Properties predicted by machine learning:

At the ML-r2SCAN level, Ge and Ru on each other's sites in GeRu2O6 in Cmmm (charge: 0) shows an energy to exchange two nearby atoms of 0.28 eV.
According to ML-r2SCAN, the (100) surface of HgCdSi2As4 in I-4 has an ionization potential of 5.13 eV.